Neural-network predictions for real and hypothetical materials (not first-principles results):

Calculations on BaNbRbSe4 (No. 11) with ML-r2SCAN and r2SCAN+rVV10 yield a static permittivity of 9.4.

Calculations on LaO6PtSb (No. 149) with ML-PBEsol+U yield a static permittivity of 14.0.

Calculations on AlCa2O6Ta (No. 87) with ML-r2SCANh yield a static permittivity of 23.0.

Calculations on CaCd3Mg2S6 (No. 12) with ML-r2SCAN and r2SCAN+rVV10 yield a static permittivity of 19.6.